Estimated by a model fitted to DFT

According to ML-HSE06, a complex of a C atom occupying a N site and C replacing a Si atom in β-Si3N4 has a binding energy of the 0 complex of 1.45 eV. According to estimated HSE06, Re on the Hf site paired with the O vacancy in m-HfO2 (remark: shallow levels aren't counted) has a transition level below conduction band (-1/-2) of 0.79 eV. According to ML-predicted HSE06, the As_O-Zn_i complex in wurtzite ZnO (remark: shallow levels aren't counted) has a transition level above valence band (+2/+1) of 0.53 eV. According to surrogate HSE06, Mg occupying one Zr site in the first coordination shell of substitutional Hf on the O site in HfZrO4 (Pc) (an ordered alloy) has a pair binding energy at total charge +4 of 3.56 eV. At the ML-estimated HSE06 level, interstitial F next to interstitial Zr in monoclinic ZrO2 (P21/c) shows a binding energy associated with F_i(-1) + Zr_i(+3) → F_i–Zr_i(+2) of 1.03 eV. At the estimated HSE06 level, In on the O site adjacent to an interstitial vanadium atom in cubic In2O3 shows an Eb ((In_{O}–vanadium_{i})⁸⁺ from In_{O}⁵⁺ + vanadium_{i}³⁺, positive = bound) of -2.81 eV. According to ML-estimated HSE06, a complex of S substituting for N and an extra, interstitial Cl atom in wurtzite GaN (P63mc) (remark: shallow levels aren't counted) has a ε(+2/+1) measured down from the conduction band edge of 1.38 eV.